# Estimates from a network trained on simulations for possibly hypothetical materials

When the (100) surface of HfMn2 (I4122) is calculated with ML-r²SCAN, the mean of the two principal surface stresses (tension positive) is 0.31 N/m.
When the NaY4B6 (0001) surface (P-6m2) is calculated with ML-r²SCAN, the mean of the two principal surface stresses (tension positive) is 0.39 N/m.
We ran ML-r²SCAN on a (001) slab of luberoite (Pt5Se4) and found that its mean of the two principal surface stresses (tension positive) is 1.07 N/m.
We ran ML-r²SCAN on the (110) surface of Tb2Ag2In (P4/mbm) and found that its mean of the two principal surface stresses (tension positive) is 0.79 N/m.
We ran ML-r²SCAN on the (10-17) surface of La8CoIr3 (R-3m) and found that its mean of the two principal surface stresses (tension positive) is 0.42 N/m.
When the Cs3VF6 (011) surface (P2_1/c) is calculated with ML-r²SCAN+U, the mean of the two principal surface stresses (tension positive) is 0.06 N/m.
We ran ML-r²SCAN on the Y3CuGeSe7 (10-10) surface (P6_3) and found that its mean of the two principal surface stresses (tension positive) is 0.80 N/m.
We ran ML-r²SCAN on the V2Ga (112) surface (I4/mcm) and found that its mean of the two principal surface stresses (tension positive) is 1.18 N/m.
When the MgPtSe (101) surface (Pnma) is calculated with ML-r²SCAN, the mean of the two principal surface stresses (tension positive) is 0.55 N/m.
We ran ML-r²SCAN on the Ni2TiO4 (001) surface (Pbca) and found that its mean of the two principal surface stresses (tension positive) is 0.11 N/m.
We ran ML-r²SCAN on the (105) surface of Na2TaO3 (Immm) and found that its mean of the two principal surface stresses (tension positive) is 0.86 N/m.
When the (100) surface of TlLaW2O8 (I-4) is calculated with ML-r²SCAN, the mean of the two principal surface stresses (tension positive) is 0.66 N/m.
When the (100) surface of Eu2HfIn2O8 (Pbcn) is calculated with ML-r²SCAN, the mean of the two principal surface stresses (tension positive) is 0.51 N/m.
When the Ga10Cr (51-1) surface (C2/m) is calculated with ML-r²SCAN, the mean of the two principal surface stresses (tension positive) is 0.88 N/m.
When the PaTe2 (10-1) surface (C2/m) is calculated with ML-r²SCAN+rVV10, the mean of the two principal surface stresses (tension positive) is 0.86 N/m.
We ran ML-r²SCAN on the (111) surface of CaPd2Al (Fm-3m) and found that its mean of the two principal surface stresses (tension positive) is 1.85 N/m.
When the Tb2Cu2Au (201) surface (P4/mbm) is calculated with ML-r²SCAN, the mean of the two principal surface stresses (tension positive) is 0.82 N/m.
We ran ML-r²SCAN on the YNb2Co5Si (001) surface (F222) and found that its mean of the two principal surface stresses (tension positive) is 1.91 N/m.
When the LiSrVO4 (010) surface (Cmcm) is calculated with ML-r²SCAN, the mean of the two principal surface stresses (tension positive) is 0.54 N/m.
When the (110) surface of Mg2SnO4 (Cmmm) is calculated with ML-r²SCAN, the mean of the two principal surface stresses (tension positive) is -0.86 N/m.
We ran ML-r²SCAN+rVV10 on the (100) surface of Mg2CdBe2Te5 (I-4m2) and found that its mean of the two principal surface stresses (tension positive) is 0.37 N/m.
When the MnY2Se4 (100) surface (C2/m) is calculated with ML-r²SCAN, the mean of the two principal surface stresses (tension positive) is 0.06 N/m.
When the SrAcO3 (010) surface (Fdd2) is calculated with ML-r²SCAN, the mean of the two principal surface stresses (tension positive) is 0.47 N/m.
We ran ML-r²SCAN on the (100) surface of LaZn2Si2 (I4/mmm) and found that its mean of the two principal surface stresses (tension positive) is 1.70 N/m.